Read every value below as a machine-learned estimate of what the stated method would give, not as a calculation or measurement. Some random noise has been added.

The entry for Ru substituting for Ge and Ru at a site normally held by Si on neighbouring sites in SiGe, ordered as zinc blende (the real alloy is random) records the surrogate HSE06 complex binding energy (sum of the two neutral formation energies minus that of the neutral pair) as 0.6 eV.
Density functional theory with surrogate HSE06 puts the total complex binding energy (summed formation energies of the neutral constituents minus that of the neutral cluster) for the vacancy-dopant cluster Al3SiV in germanium at 1.4 eV.
Next is the Sc-on-Si substitution as a nearest neighbour of Pt at an interstitial site in SiGe, ordered as zinc blende (the real alloy is random), where surrogate HSE06 puts the pair binding strength (energy by which the neutral pair lies below its separate neutral constituents) at about 2.5 eV.
Next is an extra vanadium atom between lattice sites held at a cluster of one N substituted next to a vacancy in Ge (Fd-3m) (remark: all defects neutral), where surrogate HSE06 puts the interstitial-to-cluster binding energy at about 4.92 eV.
For a single Ag interstitial held at the dopant-decorated vacancy Bi3V in Ge, surrogate HSE06 gives the interstitial trapping energy (energy before capture minus energy after, neutral charge states throughout) as 1.5 eV.
The trap binding energy (last interstitial only, all species neutral, positive if trapped) obtained with surrogate HSE06 for a single O interstitial bound to a vacancy whose nearest neighbours include four Sn in germanium is about 1.7 eV.
For the total neutral-cluster binding energy of a single P2Mg2V defect in silicon, surrogate HSE06 yields 7.0 eV.
Modelling the S2V complex in silicon with the Cu_i defect attached (remark: all defects neutral) with surrogate HSE06, one finds that the interstitial-to-cluster binding energy is 2.96 eV.
The surrogate HSE06 result for the interstitial binding energy (relative to the existing neutral cluster and a distant neutral interstitial, positive if bound) of germanium containing one Ti atom in an interstitial position attached to a vacant site bordered by three B in substitutional positions is 4.2 eV.
Using surrogate HSE06, we find that the binding energy (energy released when two neutral defects form a neutral pair) for Pd on the Si sublattice paired with Te occupying one Si site at nearest-neighbour distance in silicon is 2.6 eV.
Going by surrogate HSE06, the binding energy (separated minus paired, all defects neutral) for the C_Si substitutional defect and the Be_Si substitutional defect on neighbouring sites in SiGe, ordered as zinc blende (the real alloy is random) should be about -0.03 eV.
If surrogate HSE06 is used for a substitutional O atom next to Mn substituting for Ge in germanium, the resulting pair binding strength (energy by which the neutral pair lies below its separate neutral constituents) is 1.7 eV.
In this work, the sequential binding energy (energy with which the preformed neutral cluster holds one further neutral interstitial) for a monovacancy with three In substituted in its first shell in Si after capturing the W interstitial at the surrogate HSE06 level is about 2.0 eV.
